Neither calculated nor measured, every value below is a machine-learned model's estimate of what the named method would find. Some random noise has been added.

The entry for Sn on the Si sublattice sitting between the Pt film and the Si(001) surface (remark: an idealized interface) records the ML-r2SCAN interface segregation energy (referenced to the dopant inside the semiconductor, negative if the best interface site attracts it) as -0.7 eV.
Based on ML-HSE06, the total complex binding energy (summed formation energies of the neutral constituents minus that of the neutral cluster) for a complex of one vacancy and two C and two Zn on adjoining lattice sites in Ge (Fd-3m) is estimated at about 2.2 eV.
The ML-r2SCAN+rVV10 result for the interfacial work of separation (both surfaces relaxed, impurity retained by the one that binds it more strongly) of an interface holding S at 3.6 atoms per nm² between Pd(001) and Pd-ended delafossite-type PdCoO2(0001) (remark: this method has passed no lab check, and failed one on pairs that react) is 3.24 J/m².
The ML-HSE06 functional places the interstitial trapping energy for a vacant site bordered by one Mg in substitutional positions in Si after capturing O at an interstitial site (remark: all defects neutral) at 2.4 eV.
The interfacial work of separation (both surfaces relaxed, impurity retained by the one that binds it more strongly) for an overlayer of Cu(001) on rutile-type MgF2(110) with S at an areal density of 6.3 nm^-2 at the buried interface (remark: not checked against measurements), according to ML-r2SCAN, is 0.0 J/m².
In the ML-HSE06 description of Bi on a host lattice site paired with substitutional Zn on the Si site at nearest-neighbour distance in silicon (remark: all defects neutral), the pair binding energy is 2.1 eV.
The ML-HSE06 prediction for the pair binding energy (neutral charge states, negative if unbound) of monolayer WSe2 with Be occupying one W site sitting right next to Ca substituting for W is 1.51 eV.
